Estimates, from a fitted model

compound | ML-estimated coefficient of linear thermal expansion [10⁻⁶/K]
PtBiBr$_5$ = 27.9
LaCr$_{0.9}$Mg$_{0.1}$O$_3$ = 8.8
GeSO4 = 19.7
ZrTe$_2$S$_8$ (P2$_1$3) = 12.4
TmReO$_4$ = 6.8
VMg$_3$GdCl$_6$O$_{22}$ = 25.3
OsSiO4 (I41/amd) = 3.8
TiGeO$_4$ = 6.9
Pt$_{0.94}$Ag$_{0.06}$ = 8.9
Co$_2$BaO$_4$ = 9.9
LuCo2As2Pd2 = 13.5
Zr0.98V0.02O2 = 7.6
SiPb$_3$O$_5$ (Pnma) = 14.2
GePt$_3$ = 11.4
TaLuS$_4$ = 9.7
CuSi$_2$ = 10.8